ML estimates for real and hypothetical materials

Ga2 Ir5 Ta1 [I4/mmm] was studied in ML-r2SCAN, where its plasma frequency equals 3.55 eV. Within ML-r2SCAN, Zr4ZnPt2Rh4 [P4332] is found to have a plasma frequency of 2.34 eV. Co3 Ge2 Pd1 [Pmc2$_1$] was studied in ML-r2SCAN, where its plasma frequency equals 2.23 eV. Within ML-r2SCAN, Ge7 Zn5 [C2/m] is found to have a plasma frequency of 4.26 eV. Ag1 Pd1 Sc1 Zn1 [F$\bar{4}$3m] was studied in ML-r2SCAN, where its plasma frequency equals 6.06 eV. Within ML-r2SCAN, Al2 C1 Ga1 [R$\bar{3}$m] is found to have a plasma frequency of 6.03 eV. Ba3Sr4ScAl30Ni10 [P31m] was studied in ML-r2SCAN, where its plasma frequency equals 2.89 eV. Within ML-r2SCAN, Mo5 Nb3 [Cmmm] is found to have a plasma frequency of 7.48 eV. Within ML-r2SCAN, Ag3 Ge1 Pd4 [I4/mmm] is found to have a plasma frequency of 5.29 eV. Ni4 Pd4 Rh5 [I4/m] was studied in ML-r2SCAN, where its plasma frequency equals 4.42 eV. Within ML-r2SCAN, Hf1 N2 U1 [R$\bar{3}$m] is found to have a ħω_p (r²SCAN) of 3.82 eV. Within ML-r2SCAN, HfPdZn11 [C2/m] is found to have a plasma frequency of 5.03 eV. Ba12 Co1 Ga2 Rh3 [P4mm] was studied in ML-r2SCAN, where its ħω_p (r²SCAN) equals 1.55 eV. Ag1 Ga1 N1 Sr2 [Pmm2] was studied in ML-r2SCAN, where its plasma frequency equals 3.42 eV. Within ML-r2SCAN, Al5 Cu1 Mg1 Ti5 [Imm2] is found to have a plasma frequency of 2.15 eV. Mn2 Te8 Zr3 [C2/m] was studied in ML-r²SCAN+rVV10, where its plasma frequency equals 0.76 eV. Au3 Pt1 Sr4 [Pmm2] was studied in ML-r2SCAN, where its plasma frequency equals 3.94 eV. CaRu2SP [Cmcm] was studied in ML-r2SCAN, where its plasma frequency equals 3.22 eV. Within ML-r2SCAN, Ir5 N1 [Pmmm] is found to have a plasma frequency of 7.20 eV. Within ML-r2SCAN, Nd1 Ni4 Si1 [Cmmm] is found to have a plasma frequency of 4.25 eV. As3 Zr5 [I4/mcm] was studied in ML-r2SCAN, where its plasma frequency equals 2.45 eV. Within ML-r²SCAN+rVV10, Bi1 Mn3 Te2 [Immm] is found to have a plasma frequency of 2.32 eV. Within ML-r2SCAN, Ag4 Ga1 La1 Y1 Zn3 [I$\bar{4}$2m] is found to have a plasma frequency of 4.29 eV. Within ML-r2SCAN, Ga1 Nb2 V8 [C2/m] is found to have a plasma frequency of 2.38 eV. Au2 Ba1 Pt2 [I4/mmm] was studied in ML-r2SCAN, where its plasma frequency equals 3.47 eV. Within ML-r2SCAN, Ba2 Ga2 Pd3 [C2/m] is found to have a plasma frequency of 3.32 eV. Fe1 Ga4 Sr5 [P4/mmm] was studied in ML-r2SCAN, where its plasma frequency equals 3.89 eV. Sc2MgCu3 [P4/mmm] was studied in ML-r2SCAN, where its plasma frequency equals 5.12 eV. Ca1 Ga1 Sb1 [Cmcm] was studied in ML-r²SCAN+rVV10, from the Fermi surface, where its ⟨ω$_p$⟩ equals 0.94 eV. Within ML-r2SCAN, Ag3 Pd1 Sr1 [Fmmm] is found to have a plasma frequency of 4.79 eV. Within ML-r2SCAN, As8 Co1 Ni3 [R$\bar{3}$] is found to have a plasma frequency of 2.80 eV. Ag4 Mn1 Ni2 Rh1 [P4/mmm] was studied in ML-r2SCAN, where its plasma frequency equals 4.99 eV.